Estimates only: a machine-learned model predicted what each named method would give, and no value below is a calculation or measurement. Some random noise has been added.

Note that the estimated HSE06 binding energy for a pair of adjacent defects in Si2N2O (Cmc21) comprising an interstitial Ru atom and an interstitial vanadium atom (remark: all defects neutral) is 2.99 eV.
Note on the Al_Si substitutional defect and one Au atom in an interstitial position in adjacent positions in the SiGe lattice (remark: all defects neutral): binding energy with estimated HSE06 is about 0.9 eV.
Method: estimated HSE06; property: interstitial-to-cluster binding energy; structure: the Ta interstitial bound to a vacant site bordered by one Ga in substitutional positions in Ge (remark: all defects neutral); value: 2.8 eV.
In estimated HSE06, the complex binding energy (sum of the two neutral formation energies minus that of the neutral pair) associated with the Na_i defect and the Co interstitial in adjacent positions in the monoclinic HfO2 lattice is 1.1 eV.
Applied to an interstitial Ag atom and P substituting for O in adjacent positions in the bixbyite Sc2O3 lattice, estimated HSE06 gives the neutral-pair binding energy as 3.2 eV.
With exchange and correlation described by estimated HSE06, the defect-defect binding energy for Pd at an interstitial site and the Al_i defect on neighbouring sites in SiGe, ordered as zinc blende (the real alloy is random) (remark: all defects neutral) is 1.0 eV.
We report the estimated r2SCAN separation energy per unit area (after relaxation, impurity kept on the side that minimizes the energy) for the Ta(110)/Al2O3(11-20) (corundum structure) boundary decorated with B at 0.70 monolayer coverage (remark: not checked against measurements) as about 1.2 J/m2.
Modelling the Nb_i defect immediately neighbouring a single Ca atom replacing Ga in InGaAs2 (P-4m2) (remark: all defects neutral) with estimated HSE06, one finds that the defect-pair binding energy is 1.5 eV.
